Rough figures, taken from calculations and perturbed at random

With approximate HSE06, we obtain for N in place of one O atom next to Ti in place of one Hf atom in HfO2 (space group Pca21) a transition level below conduction band (+3/+1) of 4.22 eV.
With approximate HSE06, we obtain for the 1NN complex of a vacancy on the B sublattice with the H interstitial in cubic BN a transition level below conduction band (+1/0) of 5.15 eV.
Calculations on Ge_i(0) in HfZrO4 (ordered ferroelectric) with approximate HSE06 yield a diffusion barrier (along [0 0 1]) of 1.2 eV.
Calculations on a nearest-neighbor pair of substitutional Y on the Zr sublattice and Ga replacing a Zr atom in monoclinic ZrO2 with approximate HSE06 yield a binding energy of the pair in charge state -2 of 0.32 eV.
Calculations on the nearest-neighbour configuration of Li substituting for Zn and a vacant Zn site in zinc-blende ZnSe with approximate HSE06 (remark: Li_Zn–v_Zn can rearrange into a lower defect) yield a binding energy (positive if they attract) (Li_Zn(-1) + v_Zn(-2) → Li_Zn–v_Zn(-3)) of -0.96 eV.
Calculations on a complex of a H atom at an interstitial site and a H interstitial in zinc-blende GaP (space group F-43m) with approximate HSE06 yield a binding energy when E_F lies at mid-gap of 2.04 eV.
Calculations on Al on Ga's site next to Hf on Ga's site in β-Ga2O3 (space group C2/m) with approximate HSE06 yield a binding energy (positive if they attract) (between neutral defects) of -0.28 eV.
With approximate HSE06, we obtain for P at a Si site in hafnon, HfSiO4 (remark: some electrons of P_Si(-3) may be the host's own) a CBM-referenced depth of ε(-1/-3) of 0.73 eV.
With approximate HSE06, we obtain for the first-neighbour pair formed by substitutional N on the C site and a single N atom replacing C in C (space group Fd-3m) a binding energy evaluated at the valence band's top of -1.92 eV.
With approximate HSE06, we obtain for a complex of Mn substituting for Ga and a vacant N site in wurtzite GaN a +3/+2 transition level relative to the CBM (downward) of 2.55 eV.
Calculations on F in interstitial configuration in Mo (bcc) with approximate r2SCAN yield a rate-limiting migration barrier (in all three dimensions) of 0.14 eV.
With approximate HSE06, we obtain for Se on Si's site next to interstitial H in silicon a transition level below conduction band (+1/0) of -0.23 eV.